monolayer MoS2 on Sb(01-12) was studied in ML-r²SCAN+rVV10, where its Wad (unrelaxed) equals 0.36 J/m^2.
1L-α-In2Se3 (octahedral In down)/ZrC(100) was studied in ML-r²SCAN+rVV10, where its Wad (unrelaxed) equals 0.70 J/m^2.
monolayer SnSe on NiSi2(111) was studied in ML-r²SCAN+rVV10, where its Wad (unrelaxed) equals 0.98 J/m^2.
1L-ZrS3/Ti2CCl2 was studied in ML-r²SCAN+rVV10, where its Wad (unrelaxed) equals 0.28 J/m^2.
Within ML-r²SCAN+rVV10, 1L-antimonene/NiSi2(111) is found to have a Wad (unrelaxed) of 0.79 J/m^2.
Within ML-r²SCAN+rVV10, 1L-PbI2/graphite is found to have a Wad (unrelaxed) of 0.21 J/m^2.
Within ML-r²SCAN+rVV10, 1L-PbI2/1T-TaSe2 is found to have a Wad (unrelaxed) of 0.21 J/m^2.
Within ML-r²SCAN+rVV10, monolayer PdS2 on NiAl(110) is found to have a Wad (unrelaxed) of 1.73 J/m^2.
Within ML-r²SCAN+rVV10, 1L-BiOI/TaC(100) is found to have a Wad (unrelaxed) of 0.48 J/m^2.
Within ML-r²SCAN+rVV10, monolayer SnS2 on Tl(10-10) is found to have a Wad (unrelaxed) of 0.54 J/m^2.
1L-PtTe2/Au(100) was studied in ML-r²SCAN+rVV10, where its Wad (unrelaxed) equals 1.06 J/m^2.
1L-InSe/RuO2(110) was studied in ML-r²SCAN+rVV10, where its Wad (unrelaxed) equals 0.35 J/m^2.
Within ML-r²SCAN+rVV10, 1L-ZrSe3/Tl(10-10) is found to have a Wad (unrelaxed) of 0.79 J/m^2.
Within ML-r²SCAN+rVV10, monolayer Bi2Se3 on CoSi2(110) is found to have a Wad (unrelaxed) of 1.50 J/m^2.
Within ML-r²SCAN+rVV10, 1L-PtSe2/Rh(100) is found to have a Wad (unrelaxed) of 1.95 J/m^2.
Within ML-r²SCAN+rVV10, 1L-SnSe2/Au(111) is found to have a Wad (unrelaxed) of 0.79 J/m^2.
Within ML-r²SCAN+rVV10, 1L-SnSe2/TiTe2 is found to have a Wad (unrelaxed) of 0.25 J/m^2.
monolayer MoSi2N4 on Cd(0001) was studied in ML-r²SCAN+rVV10, where its Wad (unrelaxed) equals 0.35 J/m^2.
1L-PdS2/Cu(111) was studied in ML-r²SCAN+rVV10, where its Wad (unrelaxed) equals 1.29 J/m^2.
monolayer α-In2Se3 (tetrahedral In down) on TiTe2 was studied in ML-r²SCAN+rVV10, where its Wad (unrelaxed) equals 0.24 J/m^2.
Within ML-r²SCAN+rVV10, 1L-ZrNCl/W(111) is found to have a Wad (unrelaxed) of 0.79 J/m^2.
1L-PdSe2/IrTe2 was studied in ML-r²SCAN+rVV10, where its Wad (unrelaxed) equals 0.33 J/m^2.
1L-WS2/VN(100) was studied in ML-r²SCAN+rVV10, where its Wad (unrelaxed) equals 0.57 J/m^2.
1L-SnSe/Ca2N was studied in ML-r²SCAN+rVV10, where its Wad (unrelaxed) equals 2.29 J/m^2.